However they are worded, all statements below give machine-learned estimates of the named method's results, not calculations or measurements. Some random noise has been added.

Going by surrogate r²SCAN+rVV10, the work of separation (relaxed, with the impurity staying on whichever surface gives the lower energy) for AlN (11$\bar{2}$0) covered first with 3.7e14 atoms/cm² of Cl and then with Li (110) (remark: this method failed its lab check) should be about 1.4 J/m^2.
Using surrogate r²SCAN+rVV10, we find that the work of separation for the Ta (110)-on-N-terminated Ta$_2$N ($\bar{1}$2$\bar{1}$1) interface carrying 9.8e14 atoms/cm² of O (remark: this method has passed no lab check, and failed one on pairs that react) is 2.31 J/m^2.
[surrogate HSE06] The association energy (energy released on pairing, with all species neutral) for N occupying one Se site as a nearest neighbour of a vacancy left by a missing Se atom in monolayer MoSe$_2$ is 2.47 eV.
Density functional theory with surrogate r2SCAN puts the segregation energy for one Pd atom in an interstitial position where Ca$_5$Si$_3$ meets Ge (111) (remark: an idealized interface) at -2.1 eV.
When the Li_i defect at the interface between a-La$_{0.6}$Al$_{0.4}$O$_{1.5}$ and Ge (001) (remark: an idealized interface; a learned potential made the glass) is treated with surrogate r2SCAN, the segregation energy (energy change on moving the dopant from inside the semiconductor to its most stable interface site) is -2.6 eV.
For the segregation energy of TiN on Si (111) with Sb on the Si sublattice at the interface (remark: an idealized interface), surrogate r2SCAN yields about -0.8 eV.
The surrogate r2SCAN number for the interfacial dopant segregation energy of an extra Al atom between lattice sites at the interface that Si (110) forms with ZrSi (FeB type) (remark: an idealized interface) is about -2.4 eV.
Surrogate HSE06 predicts the binding energy of the complex (> 0 is attractive) for neutral pair from neutral constituents for a hydrogen–carbon defect pair (H_O–C_O) in rhombohedral lanthanum aluminum oxide to be about 1.05 eV.
With surrogate HSE06, the complex binding energy for neutral pair from neutral constituents (positive if bound) for F in an interstitial position neighboring the C self-interstitial (F_i–C_i) in C (Fd-3m) is about 3.40 eV.
Surrogate r²SCAN+rVV10 film-substrate work of separation (including relaxation, with the impurity remaining on the surface where it is more stable) for the In (101)/β-gallia-type Al$_2$O$_3$ (100) interface after the addition of a sheet density of 1.2e15 N atoms per cm² (remark: this method failed a lab check: a work of adhesion's change between two substrates): 0.4 J/m^2.
[surrogate HSE06] The binding energy (positive if they attract) (between neutral defects) for interstitial Pd next to interstitial Sc in anatase TiO2 (I41/amd) is 0.9 eV.
